None of the values below was calculated or measured; each is a machine-learned estimate of what the named method would yield. Some random noise has been added.

ML-estimated HSE predicts the binding energy (positive if they attract) (between neutral defects) for Cu on Ge's site next to Pd on Ge's site in diamond-cubic Ge (Fd-3m) to be 0.7 eV.
The solute segregation energy (energy with the dopant at its preferred interface site less that with it in the semiconductor) obtained with ML-estimated r²SCAN for Te at a site normally held by Si sitting between the Ni3Ge film and the Si(110) surface (remark: an idealized interface) is -1.6 eV.
System: the Cu-Ni pair (Cu<sub>Si</sub>–Ni<sub>i</sub>) in diamond cubic Si (Fd-3m); functional: ML-estimated HSE; binding energy (positive if bound) for neutral pair from neutral constituents: about 1.9 eV.
When Zn in an interstitial position paired with F on the Si site ($\mathrm{Zn_{i}}$–$\mathrm{F_{Si}}$) in zinc-blende Si$_{0.5}$Ge$_{0.5}$ (ordered alloy) is treated with ML-estimated HSE, the complex binding energy (neutral pair from neutral constituents, positive = bound) is 3.3 eV.
The short answer is that the ML-estimated HSE binding energy Eb for neutral pair from neutral constituents (positive = bound) for substitutional O on the Si site paired with a Co interstitial in zincblende Si₀.₅Ge₀.₅ (ordered alloy phase) is 1.9 eV.
Within the ML-estimated HSE approximation, the binding energy (positive if they attract) (between neutral defects) for the V_{Si}-Ag_{Si} complex in zinc-blende SiGe (an ordered alloy) takes the value about 1.5 eV.
Turning to a substitutional C atom at the interface of Ge(110) with an overlayer of LaSi (remark: an idealized interface), the ML-estimated r²SCAN dopant segregation energy (best interface site relative to the semiconductor interior, negative if the interface is preferred) amounts to -1.3 eV.
The value we adopt for the ML-estimated r²SCAN best-site segregation energy (interface minus semiconductor interior) of a single Ti interstitial where K (bcc) meets Si(111) (remark: an idealized interface) is -1.2 eV.
For the Zn_{Ge}-B_{i} associate in diamond-cubic Ge (Fd-3m, cubic), the E_b (energy released on pairing) for neutral defects expected from ML-estimated HSE is 1.79 eV.
ML-estimated HSE puts the pair binding energy (positive if bound) for neutral defects for the Cl-Br pair (Cl_Se–Br_Se) in zinc-blende ZnSe at 0.5 eV.
Note on interstitial F at the interface of Si(110) with an overlayer of TaNi2Ga (remark: an idealized interface): interface segregation energy with ML-estimated r²SCAN is about -1.08 eV.
Within the ML-estimated HSE approximation, the E_bind (neutral defects, > 0 is attractive) for Fe on Ge's site next to interstitial Cu in zinc-blende SiGe (F-43m, an ordered alloy) takes the value 1.8 eV.
Note on a defect pair of a Be-on-Zn substitution and the Fe interstitial (Be_Zn–Fe_i) in cubic ZnS: binding energy (positive if they attract) (between neutral defects) with ML-estimated HSE is about 1.0 eV.
We consider the Co–Sb complex (Co_i–Sb_S) in 2H-molybdenum disulphide (#194), for which the ML-estimated HSE binding energy (positive if they attract) (between neutral defects) is about 0.8 eV.
ML-estimated HSE binding energy (positive if they attract) (between neutral defects) for Ga on Ge's site next to Pt on Ge's site in diamond-cubic Ge (Fd-3m): about 0.2 eV.
System: Pt3Sn(111)/rhombohedral trifluoride-type AlF3(01-12) with a sheet density of 7.6e14 C atoms per cm² between film and substrate (remark: not checked against measurements); functional: ML-estimated r²SCAN; relaxed work of adhesion: 0.2 J/m².
Modelling N-terminated ε-Fe2N-type Ta2N(11-21) coated with Ca(111), with H at an areal density of 12.7 nm^-2 at the boundary (remark: this method has passed no lab check, and failed one on pairs that react) with ML-estimated r2SCAN+rVV10, one finds that the relaxed interfacial work of separation is 1.3 J/m².
